Within ML-r2SCAN meta-GGA, a dilute Rh solute in Mn (P4132) is found to have an impurity solution energy relative to its pure element of -0.98 eV.

Within an ML model of a learned potential, amorphous Si87Mg13 oxynitride with 37% N is found to have a dens. of 2.64 g/cm^3.

the Pt3In–α-Ga2O3(0001) interface was studied in ML-r2SCAN meta-GGA, where its specific interfacial energy equals 1.33 J m⁻².

A Sm-for-Pd substitution in PdGeO4 (C2/m, No. 12) was studied in ML-DD-RSH-CAM (remark: further charges may be stable; 4f levels left out), where its E(0/1-) - E_VBM equals 1.87 eV.

I41/amd HfSiO4(100) on Pnma YFeO3(001) was studied in ML-r²SCAN+rVV10 with HSE06 band edges, where its valence band lineup (HfSiO4 measured from YFeO3) equals -1.08 eV.

amorphous W46S23Se31 was studied in ML-r²SCAN+rVV10 (remark: a learned potential made the glass), where its dens. equals 9.85 g/cm^3.

The (0001) surface of MgPt3Si7 (R-3c) was studied in ML-r2SCAN meta-GGA, where its surface energy equals 1.15 J m⁻².

Within ML-r2SCAN meta-GGA, YSbO4 (001) (C2/c, No. 15) (from the bulk band edges) is found to have an ionization potential (IP) of 7.19 eV.